Surrogate-model predictions

Q: What does surrogate r²SCAN+rVV10 give for Ce(001) on TiSi(110) (FeB structure) (remark: this method has passed no lab check, and failed one on pairs that react)?
A: The work of separation is 2.46 J m⁻².

Q: What does surrogate r²SCAN+rVV10 give for tetragonal MnPd (001) on a cubic PtP2 (100) substrate (remark: this method failed a lab check: work of separation)?
A: The work of separation is 3.13 J m⁻².

Task: estimate the surrogate r²SCAN+rVV10 result for Ir(001) on Y2Si2O7(111) (thortveitite structure) (remark: this method failed a lab check: a work of adhesion's change between two substrates).
Answer: work of separation 1.32 J m⁻²

Q: What does surrogate r²SCAN+rVV10 give for tetragonal HfH2 (101) on a trigonal Co2AlSi2 (11-20) substrate?
A: The work of separation is 2.52 J m⁻².

Q: What does surrogate r²SCAN+rVV10 give for orthorhombic P (010) on an orthorhombic CaBr2 (110) substrate?
A: The work of separation is 0.18 J m⁻².

Task: estimate the surrogate r²SCAN+rVV10 result for tetragonal Sn (100) on a rhombohedral KNO3 (11-20) substrate (remark: this method failed a lab check: work of separation).
Answer: work of separation 0.29 J m⁻²

Q: What does surrogate r²SCAN+rVV10 give for the β-NaFeO2-type LiGaO2 (100)–Ga (010) interface (remark: this method failed a lab check: a work of adhesion's change between two substrates)?
A: The work of separation is 1.66 J m⁻².

Task: estimate the surrogate r²SCAN+rVV10 result for cubic NbIr3 (111) on a hexagonal YB2 (10-11) substrate.
Answer: work of separation 3.94 J m⁻²

Q: What does surrogate r²SCAN+rVV10 give for orthorhombic LaYO3 (100) on a rhombohedral KTbS2 (10-14) substrate?
A: The work of separation is 0.94 J m⁻².

Task: estimate the surrogate r²SCAN+rVV10 result for the TiAl-terminated antiperovskite-type Ti3AlC (111)–La (001) interface (remark: this method has passed no lab check, and failed one on pairs that react).
Answer: work of separation 2.53 J m⁻²

Task: estimate the surrogate r²SCAN+rVV10 result for the B-type pentoxide-type Nb2O5 (110)–Au (111) interface (remark: this method failed a lab check: a work of adhesion's change between two substrates).
Answer: work of separation 0.68 J m⁻²

Task: estimate the surrogate r²SCAN+rVV10 result for orthorhombic Ag3Sn (021) on a tetragonal Nb5Te4 (110) substrate.
Answer: work of separation 0.89 J m⁻²

Q: What does surrogate r²SCAN+rVV10 give for I4/mmm Pa(110) on Pm-3m SrTl(111)?
A: The work of separation is 1.89 J m⁻².

Q: What does surrogate r²SCAN+rVV10 give for hexagonal Zr2InN (0001) on an orthorhombic AuSn4 (001) substrate?
A: The work of separation is 3.13 J m⁻².

Task: estimate the surrogate r²SCAN+rVV10 result for Pm-3m PrCd(111) on P6222 TaGe2(10-11).
Answer: work of separation 2.77 J m⁻²

Q: What does surrogate r²SCAN+rVV10 give for cubic MgCu2 (100) on a cubic Ni (111) substrate?
A: The work of separation is 3.11 J m⁻².

Task: estimate the surrogate r²SCAN+rVV10 result for hexagonal Ru (0001) on a cubic TlBr (110) substrate (remark: this method failed a lab check: work of separation).
Answer: work of separation 1.05 J m⁻²

Task: estimate the surrogate r²SCAN+rVV10 result for cubic Rh (110) on a cubic KCl (110) substrate (remark: this method failed a lab check: work of separation).
Answer: work of separation 0.66 J m⁻²

Task: estimate the surrogate r²SCAN+rVV10 result for TaN (10-11) [P-6m2] on a trigonal SrZn2P2 (10-11) substrate (remark: this method failed a lab check: work of separation).
Answer: work of separation 2.34 J m⁻²

Task: estimate the surrogate r²SCAN+rVV10 result for cubic CdTe (110) on a rhombohedral ScCl3 (0001) substrate.
Answer: work of separation 0.14 J m⁻²

Q: What does surrogate r²SCAN+rVV10 give for rhombohedral RbTmS2 (10-11) on a tetragonal K2PtCl4 (111) substrate?
A: The work of separation is 0.54 J m⁻².

Task: estimate the surrogate r²SCAN+rVV10 result for Pa-3 PdSb2(100) on Fm-3m LaSb(100).
Answer: work of separation 1.18 J m⁻²

Task: estimate the surrogate r²SCAN+rVV10 result for cubic ZrW2 (110) on a cubic Au (111) substrate.
Answer: work of separation 4.19 J m⁻²

Task: estimate the surrogate r²SCAN+rVV10 result for I4/mmm TiAl3(112) on Cmcm HfSi2(010).
Answer: work of separation 3.63 J m⁻²

Q: What does surrogate r²SCAN+rVV10 give for P21/c SrNb2O6(010) on F-43m CdTe(110)?
A: The work of separation is 0.37 J m⁻².

Task: estimate the surrogate r²SCAN+rVV10 result for tetragonal BaNb7O9 (001) on a hexagonal NiAs (10-11) substrate.
Answer: work of separation 1.21 J m⁻²

Q: What does surrogate r²SCAN+rVV10 give for cubic Nb3Ge (111) on a rhombohedral KLaO2 (0001) substrate (remark: this method failed a lab check: work of separation)?
A: The work of separation is 0.51 J m⁻².

Task: estimate the surrogate r²SCAN+rVV10 result for rhombohedral KPrTe2 (10-14) on a cubic InSb (110) substrate.
Answer: work of separation 0.42 J m⁻²

Q: What does surrogate r²SCAN+rVV10 give for tetragonal Sn (110) on a cubic BN (110) substrate (remark: this method failed a lab check: work of separation)?
A: The work of separation is 0.38 J m⁻².

Task: estimate the surrogate r²SCAN+rVV10 result for Pm-3m FeNi3(110) on P3121 AlPO4(0001) (remark: this method failed a lab check: work of separation).
Answer: work of separation 1.75 J m⁻²

Task: estimate the surrogate r²SCAN+rVV10 result for trigonal Sc2C (0001) on an orthorhombic BaI2 (001) substrate (remark: this method failed a lab check: work of separation).
Answer: work of separation 0.8 J m⁻²

Task: estimate the surrogate r²SCAN+rVV10 result for cubic FeCo (110) on a cubic TiC (100) substrate.
Answer: work of separation 3.42 J m⁻²